Output of a DFT surrogate for real and hypothetical materials (not first-principles results).

| compound | method | specific interfacial energy [J m⁻²] |
|---|---|---|
| W₅Si₃/O-terminated diamond(111) stack | ML-r2SCAN | -3.8 |
| YS/BeTe(110) stack | ML-r2SCAN | -0.2 |
| ScGa/In₂AsP(001) stack | ML-r2SCAN | -0.7 |
| Zr₂Ni/CdS(101̄0) stack | ML-r2SCAN | -1.1 |
| MgAu/CdSe(0001) stack | ML-r2SCAN | -0.1 |
| HfRh3 on Ge(001) | ML-r2SCAN | 0.2 |
| Nb3Ga2 on 4H-SiC(0001) | ML-r2SCAN | 2.2 |
| Hf₅Si₃/4H-SiC(0001̄) stack | ML-r2SCAN | 1.8 |
| Hf₅Ge₃/ZnS(001) stack | ML-r2SCAN | 0.1 |
| Ta/ZnS(110) stack | ML-r2SCAN | 0.1 |
| NiP/ZnO(0001̄) stack | ML-r2SCAN | 1.2 |
| Pd₃Sn/diamond(111) stack | ML-r2SCAN | 4.2 |
| RhBi/6H-SiC(0001) stack | ML-r2SCAN | 0.8 |
| Ti2Pd on CdSe(0001) | ML-r2SCAN | -0.2 |
| TaB on GaN(0001) | ML-r2SCAN | 1.7 |
| HfC on SiGe(001) | ML-r2SCAN | 1.3 |